Machine-learning estimates, not calculations

Ge, O-Cr pair (O_{Ge}–Cr_{i}) by ML-hybrid DFT (HSE06) → Eb (Fermi energy at mid-gap, positive if bound) 1.85 eV
HfO4Zr (Pc, No. 7), N-O pair (N_{i}–O_{i}), ordered alloy by ML-hybrid DFT (HSE06) (remark: shallow levels aren't counted) → trap level Et − Ev (+1/-1) 2.29 eV
wurtzite AlN (P63mc), Ba on Al's site next to Ni on Al's site by ML-predicted hybrid DFT (HSE06) (remark: shallow levels aren't counted) → trap level Et − Ev (-1/-2) 2.37 eV
alpha-Al2O3 (R-3c, No. 167), Nb-Ta pair (NbAl–TaAl) by ML-estimated hybrid DFT (HSE06) → Eb (Fermi energy at the conduction band edge, positive if bound) 0.91 eV
monoclinic HfO2 (P2_1/c, No. 14), Ag-C pair (AgHf–CO) by estimated hybrid DFT (HSE06) → Eb ((Ag_{Hf}–C_{O})^{-3} from Ag_{Hf}^{-3} + C_{O}^{0}, positive if bound) 0.98 eV
alpha-quartz GeO2, Sc-Te pair (ScGe–TeO) by ML-estimated hybrid DFT (HSE06) (remark: shallow levels aren't counted) → trap level Et − Ev (+4/+3) 0.57 eV
wurtzite GaN (P63mc), Li on Ga's site next to Y on Ga's site by estimated hybrid DFT (HSE06) (remark: shallow levels aren't counted) → trap level Et − Ev (+1/0) 0.11 eV
BN (F-43m), Ga on B's site next to Sn on B's site by estimated hybrid DFT (HSE06) → Eb ((Ga_{B}–Sn_{B})^{+1} from Ga_{B}^{0} + Sn_{B}^{+1}, positive if bound) -0.33 eV
diamond (C), Bi-O pair (BiC–OC) by estimated hybrid DFT (HSE06) (remark: shallow levels aren't counted) → trap level Et − Ev (-1/-2) 5.01 eV
monoclinic O2Zr (P2_1/c, No. 14), F-K pair (FO–KZr) by ML-hybrid DFT (HSE06) (remark: shallow levels aren't counted) → trap level Et − Ev (0/-2) 1.62 eV
3C-CSi, B-K pair (B_{C}–K_{i}) by ML-predicted hybrid DFT (HSE06) → Eb ((B_{C}–K_{i})^{+1} from B_{C}^{0} + K_{i}^{+1}, positive if bound) 0.5 eV
MgO, Ga-Fe pair (Ga_{Mg}–Fe_{i}) by surrogate hybrid DFT (HSE06) → Eb ((Ga_{Mg}–Fe_{i})^{+4} from Ga_{Mg}^{+1} + Fe_{i}^{+3}, positive if bound) -1.18 eV